About these data: all values are estimated by a machine-learned model of the named method and are neither calculated nor measured. Some random noise has been added.

The estimated DFT (r2SCAN) prediction for the work of separation (relaxed separated slabs minus the joined interface, per unit area, with the impurity on its preferred side) of the Ag(001)/Nb2O5(111) interface with S at a dose of 5.0e14 cm^-2 (remark: not checked against measurements) is 0.0 J/m^2.
For a system consisting of substitutional P on the Si site at the junction of VNi3 and Si(110) (remark: an idealized interface), the estimated DFT (r2SCAN) interfacial dopant segregation energy is about -1.4 eV.
For Al on SiGe(001) with the Mo interstitial at the interface (remark: an idealized interface), estimated DFT (r2SCAN) gives the minimum segregation energy (interface minus semiconductor interior, at the most favourable site) as about -3.1 eV.
Entry for Sb on the O site next to Mo at an interstitial site in rutile tin(IV) oxide (P4$_{2}$/mnm): estimated hybrid DFT (HSE06) binding energy (positive if they attract) (between neutral defects) = 0.2 eV.
Estimated segregation energy (best interface site versus semiconductor bulk, negative values favour pile-up) for the Ru_i defect at the SiGe(110) face beneath a layer of Pd (remark: an idealized interface) (estimated DFT (r2SCAN)): -1.9 eV.
With the estimated hybrid DFT (HSE06) functional, the binding energy Eb for neutral defects (positive if bound) for Be on Si's site next to interstitial Ta in zinc-blende SiGe (F-43m, an ordered alloy) works out to about 1.9 eV.
System: the (Y_Sc + Zr_i) complex in cubic Sc2O3 (Ia-3); functional: estimated hybrid DFT (HSE06); binding energy (positive if they attract) (between neutral defects): 0.8 eV.
The entry for Mn on Ga's site next to P on In's site in InGaZnO4 (P2/m, an ordered alloy) records the estimated hybrid DFT (HSE06) E_bind (neutral pair from neutral constituents, energy released on pairing) as 0.6 eV.
In the estimated hybrid DFT (HSE06) description of the cadmium-silicon pair (Cd_Zn–Si_O) in wurtzite OZn (P63mc), the pairing energy for neutral pair from neutral constituents (positive means attraction) is 0.4 eV.
For a system consisting of a carbon–manganese defect pair (CO–MnTi) in anatase TiO2 (I41/amd), the estimated hybrid DFT (HSE06) binding energy (positive if they attract) (between neutral defects) is 2.40 eV.
We report the estimated DFT (r2SCAN) work of separation (relaxed separated slabs minus the joined interface, per unit area, with the impurity on its preferred side) for the interface between Ba(110) and TiC(110) containing P impurities at 1.1e15 cm⁻² (remark: not checked against measurements) as about 1.5 J/m^2.
With exchange and correlation described by estimated r2SCAN+rVV10, the work of separation after relaxation for the Cu(111)/Zr-terminated ZrB2(0001) stack with Ti at a coverage of 1/3 ML between the layers (remark: this method has passed no lab check, and failed one on pairs that react) is 4.33 J/m^2.
Here the total binding energy (fully separated minus clustered, neutral charge states throughout) for a dopant-vacancy complex of composition AsIn2V in diamond cubic Si (Fd-3m) is given by estimated hybrid DFT (HSE06) as 5.7 eV.
For the (La_Ca–S_F) defect complex in cubic CaF₂, estimated hybrid DFT (HSE06) gives the binding energy (positive if they attract) (between neutral defects) as 5.16 eV.
